Estimated by a model fitted to DFT

PtSb (10-11) on hexagonal CdS (10-10) was studied in estimated r2SCAN+rVV10 (remark: this method failed a lab check: work of separation), where its work of separation equals 1.16 J/m².

Within estimated r2SCAN+rVV10, CsN$_{3}$ (110) on Th$_{2}$N$_{2}$Te (101) is found to have a work of separation of 0.58 J/m².

Within estimated r2SCAN+rVV10, LuIr$_{2}$ (111) on Ag$_{2}$BaS$_{2}$ (0001) (remark: this method failed a lab check: work of separation) is found to have a work of separation of 2.35 J/m².

Within estimated r2SCAN+rVV10, LaRu$_{2}$ (110) on Ta$_{2}$GaC (0001) is found to have a work of separation of 4.72 J/m².

V(110) on LaGaO3(120) (orthorhombic perovskite structure) was studied in estimated r2SCAN+rVV10 (remark: this method failed a lab check: a work of adhesion's change between two substrates), where its work of separation equals 2.76 J/m².

Cmcm HfSi2(001) on P-3m1 TiSe2(0001) was studied in estimated r2SCAN+rVV10, where its work of separation equals 0.82 J/m².

Within estimated r2SCAN+rVV10, LiPb (10-11) on NiSb (0001) is found to have a work of separation of 2.27 J/m².

P4/mmm TiAl(101) on Pm-3n Nb3Sn(111) was studied in estimated r2SCAN+rVV10, where its work of separation equals 3.35 J/m².

Im-3m W(111) on Fd-3m YRh2(100) was studied in estimated r2SCAN+rVV10, where its work of separation equals 4.65 J/m².

KI (100) on SnO$_{2}$ (100) was studied in estimated r2SCAN+rVV10, where its work of separation equals 0.43 J/m².

WSi$_{2}$ (001) on tetragonal BaTiO$_{3}$ (100) was studied in estimated r2SCAN+rVV10 (remark: this method failed a lab check: work of separation), where its work of separation equals 1.84 J/m².

AgMg (110)/Ta$_{3}$N$_{5}$ (110) (pseudobrookite structure) was studied in estimated r2SCAN+rVV10 (remark: this method failed its lab check), where its work of separation equals 1.34 J/m².

Os (0001) on CrO$_{2}$ (110) was studied in estimated r2SCAN+rVV10, where its work of separation equals 1.79 J/m².

Pd$_{3}$B (001) on NaHF$_{2}$ (11-20) was studied in estimated r2SCAN+rVV10 (remark: this method failed a lab check: work of separation), where its work of separation equals 0.56 J/m².

Within estimated r2SCAN+rVV10, Hf$_{2}$S (10-10) on V$_{3}$Sb (111) is found to have a work of separation of 3.16 J/m².

Within estimated r2SCAN+rVV10, VTc (111) on CaMg$_{2}$Bi$_{2}$ (0001) (remark: this method failed a lab check: work of separation) is found to have a work of separation of 2.31 J/m².

PtIn$_{2}$ (111) on Nd$_{2}$O$_{3}$ (01-11) was studied in estimated r2SCAN+rVV10 (remark: this method failed a lab check: work of separation), where its work of separation equals 0.81 J/m².

SrMg$_{2}$As$_{2}$ (0001) on BaF$_{2}$ (110) was studied in estimated r2SCAN+rVV10, where its work of separation equals 0.69 J/m².

Within estimated r2SCAN+rVV10, Hf$_{2}$Ge (211) on RbLuSe$_{2}$ (0001) (remark: this method failed a lab check: work of separation) is found to have a work of separation of 0.34 J/m².

Ti (0001) on CsPbCl$_{3}$ (110) was studied in estimated r2SCAN+rVV10 (remark: this method failed a lab check: work of separation), where its work of separation equals 1.76 J/m².

ZnCN$_{2}$ (110) on hexagonal GaN (10-10) was studied in estimated r2SCAN+rVV10, where its work of separation equals 1.02 J/m².

Within estimated r2SCAN+rVV10, Pt (100) on YCuO$_{2}$ (11-22) (remark: this method failed a lab check: work of separation) is found to have a work of separation of 1.72 J/m².

Within estimated r2SCAN+rVV10, Im-3m W(110) on P4/mmm TiAlN2(001) [rock salt (100)] is found to have a work of separation of 3.32 J/m².

RuO$_{2}$ (100) on VNi$_{3}$ (101) was studied in estimated r2SCAN+rVV10, where its work of separation equals 5.19 J/m².

Pd$_{13}$Te$_{3}$ (111) on ZrH$_{2}$ (101) was studied in estimated r2SCAN+rVV10, where its work of separation equals 2.79 J/m².

AlTi$_{4}$N$_{3}$ (0001) on NdCd (100) was studied in estimated r2SCAN+rVV10, where its work of separation equals 2.96 J/m².

Ta$_{2}$C (0001) on Ag (111) was studied in estimated r2SCAN+rVV10, where its work of separation equals 3.34 J/m².

Within estimated r2SCAN+rVV10, Sr$_{2}$PdO$_{3}$ (001) on Li$_{3}$Sb (111) is found to have a work of separation of 1.34 J/m².

P63/mmc WSe2(0001) on R-3 CrI3(0001) was studied in estimated r2SCAN+rVV10, where its work of separation equals 0.25 J/m².

TiAl (101) on TiTc (111) was studied in estimated r2SCAN+rVV10, where its work of separation equals 4.18 J/m².

Within estimated r2SCAN+rVV10, UO$_{3}$ (100) on tetragonal BaTiO$_{3}$ (100) is found to have a work of separation of 1.13 J/m².

BaNb$_{4}$O$_{6}$ (001) on SmRh (111) was studied in estimated r2SCAN+rVV10, where its work of separation equals 2.47 J/m².